Values estimated by a neural network for real and hypothetical materials.

ML-HSEsol predicts that TlLiGe$_2$Se$_6$ (Cc) has a static ε$_r$ of 11.5.
ML-DFT (r2SCAN) predicts that a PdTe/InAlP$_2$ (110) Schottky junction has a specific interfacial energy of 0.53 J m-2.
ML-DFT (r2SCAN) gives the MgAl$_2$Bi(001) surface (P4/mmm) an E$_{surf}$ of 0.31 J m-2.
ML-hybrid DFT (HSE06) predicts that amorphous Si$_{0.57}$Al$_{0.31}$Y$_{0.12}$O$_x$N$_y$ (N/(N+O) = 0.22) (remark: a learned potential made the glass) has a predicted band gap (tail states included) of 4.68 eV.
ML-BEEF-vdW, on RPBE's structures gives the Sn$_{10}$Ir$_4$Pr$_5$(111) surface (P4/mbm) an adsorption energy ΔE$_{ads}$ of COOH calculated with the BEEF-vdW functional of -1.53 eV.
ML-DFT (r2SCAN) predicts that amorphous Sn$_{0.77}$In$_{0.13}$Zr$_{0.1}$O$_{1.935}$ (remark: a learned potential made the glass) has a static dielectric constant of 15.4.
ML-DFT (r2SCAN) predicts that MgNaH$_3$ (Pm$\bar{3}$m) has a hole mass of 0.72 m₀.
ML-hybrid DFT (HSE06) predicts that a neutral O vacancy in MoCu$_2$O$_6$ (P$\bar{1}$) (in the oxygen-rich limit) has an energy of formation of 0.50 eV.